Surrogate-model predictions

{"compound": "MgO", "space_group": "Fm-3m, #225", "system": "Ni at an interstitial site paired with Zr substituting for Mg", "method": "ML-predicted HSE06 hybrid DFT", "pair binding energy ((Zr_Mg-Ni_i)^3+ formed from Zr_Mg^2+ + Ni_i^+, isolated defects minus complex) [eV]": -0.96}
{"compound": "sphalerite ZnSe", "system": "Ta substituting for Zn paired with S substituting for Se", "method": "ML-HSE06 hybrid DFT", "remark": "shallow levels aren't counted", "(+/0) defect level above the top of the valence band [eV]": 2.18}
{"compound": "Ga2O3", "space_group": "C2/m, #12", "system": "diffusion of interstitial H, β-phase, q=-1", "method": "ML-predicted r2SCAN meta-GGA", "migration barrier [eV]": 0.95}
{"compound": "ordered Hf0.5Zr0.5O2", "space_group": "Pc, #7", "system": "missing Hf atom paired with Ge substituting for Zr, ordered arrangement of the alloy atoms", "method": "ML-HSE06 hybrid DFT", "pair binding energy ((Ge_Zr-V_Hf)^6- formed from Ge_Zr^2- + V_Hf^4-, isolated defects minus complex) [eV]": -0.7}